Calculated results with some random noise added

approximate DFT-HSE06 run on monoclinic HfO2, scandium-tungsten pair (Sc_Hf–W_Hf) finished: donor level (0/+1) above E_v = 2.49 eV
approximate DFT-HSE06 run on monoclinic ZrO2 [No. 14], tantalum-oxygen pair (Ta_Zr–O_i) finished: complex binding energy ((Ta_Zr–O_i)⁻¹ formed from Ta_Zr⁺¹ + O_i⁻², positive if bound) = 0.17 eV
approximate DFT-HSE06 run on 4H-SiC [No. 186], boron-hydrogen pair (B_C–H_i) finished: complex binding energy (Fermi level at the valence band maximum, positive if bound) = 1.05 eV
approximate DFT-HSE06 run on hexagonal La2O3 [P-3m1], Al on La's site next to N on O's site (remark: the host may rearrange around Al_La–N_O(+7); Al_La–N_O(+7) may not be converged; Al_La–N_O(+5) may not be converged) finished: transition level (+5/+7) above E_v = 0.55 eV
approximate DFT-HSE06 run on diamond cubic Si [Fd-3m], Bi on Si's site next to Bi on Si's site finished: double donor level (+1/+2) above E_v = 0.89 eV
approximate DFT-HSE06 run on monoclinic ZrHfO4 [No. 7], lanthanum-vacancy pair (La_Zr–V_O), compositionally ordered alloy (remark: the host may rearrange around La_Zr(+2)) finished: complex binding energy (Fermi level at the host's own trapped hole's level, positive if bound) = 0.66 eV
approximate DFT-HSE06 run on alpha-quartz SiO2 [P3221], C on O's site next to P on Si's site (remark: C_O–P_Si(-1) is lower with its parts further apart) finished: complex binding energy ((C_O–P_Si)⁻¹ formed from C_O⁻² + P_Si⁺¹, positive if bound) = 2.99 eV
approximate DFT-HSE06 run on wurtzite AlN [No. 186], germanium-yttrium pair (Ge_Al–Y_Al) (remark: the host may rearrange around Ge_Al–Y_Al(-1); the host may rearrange around Ge_Al–Y_Al(-2); some electrons of Ge_Al–Y_Al(-2) may be the host's own; a lower state of Ge_Al–Y_Al(-2) may be missing) finished: double acceptor level (−2/−1) below E_c = 0.68 eV
approximate DFT-HSE06 run on zincblende GaAs, boron-tin pair (B_Ga–Sn_Ga) finished: complex binding energy (neutral defects, positive if bound) = 0.25 eV
approximate DFT-HSE06 run on β-Ga2O3, beryllium-lithium pair (Be_Ga–Li_Ga) finished: double acceptor level (−2/−1) above E_v = 2.59 eV
approximate DFT-HSE06 run on sapphire (Al2O3), interstitial copper finished: triple donor level (+2/+3) above E_v = 0.3 eV
approximate DFT-HSE06 run on wurtzite GaN, cadmium-hydrogen pair (Cd_Ga–H_i) finished: complex binding energy (Fermi level at the valence band maximum, positive if bound) = 0.89 eV